Values estimated by a neural network for real and hypothetical materials (not first-principles results)

When Mn at infinite dilution in Sc [P6/mmm] is calculated with ML-r²SCAN, the E_sol relative to the pure solute element is 0.2 eV.
When non-crystalline CaZrNb (atomic ratio Ca:Zr:Nb = 71:22:7) is calculated with ML-r²SCAN (remark: a learned potential made the glass), the ΔE_f is 0.2 eV per atom.
We ran ML-r²SCAN+rVV10 with HSE06 band edges on ML phosphorene on a HfSiS electrode (remark: this method failed a lab check) and found that its n-type Schottky barrier is 0.8 eV.
We ran ML-HSE06 + spin-orbit coupling on the Zn0.875Mg0.125S0.9375Te0.0625/AlP0.9375Sb0.0625 heterojunction grown on GaAs(001) (remark: this method failed a lab check) and found that its valence-band offset (Zn0.875Mg0.125S0.9375Te0.0625 minus AlP0.9375Sb0.0625) is -0.6 eV.
When SrMgH4 [Cmc2_1] is calculated with ML-r²SCAN, the hole effective mass is 1.0 m0.
When Mg2Al9AgTe10Se6 [P21/c] is calculated with ML-r²SCAN+rVV10, the electron effective mass m* is 0.4 m0.
We ran ML-r²SCAN+rVV10 on CoGeCH glass (atomic ratio Co:Ge:C:H = 13:20:63:4, 2.002 g/cc) (remark: a learned potential made the glass) and found that its ΔE_f is 0.5 eV per atom.
When La12Fe6As [Im-3] is calculated with ML-r²SCAN, the Drude plasma energy ħΩ_p is 1.8 eV.
We ran ML-GGA-PBEsol on WGa2B4 [Immm] and found that its room-temperature resistivity is 12 uOhm cm.
When the In0.375Al0.625As/Hg0.5Mg0.5S0.625Te0.375 heterojunction grown on InAs0.6875P0.3125(001) is calculated with ML-HSE06 + spin-orbit coupling (remark: this method failed a lab check), the valence-band offset (In0.375Al0.625As minus Hg0.5Mg0.5S0.625Te0.375) is 0.3 eV.
We ran ML-r²SCAN on the (121) surface plane of SrNi2SbAs [P-1] and found that its surface energy is 0.7 J/m^2.
We ran ML-r²SCAN on Si–B–La–Zr–O glass (18.5 at.% Si, 7.5 at.% B, 6.4 at.% La, 3.2 at.% Zr and 64.3 at.% O) (remark: a learned potential made the glass) and found that its dielectric constant κ (static) is 8.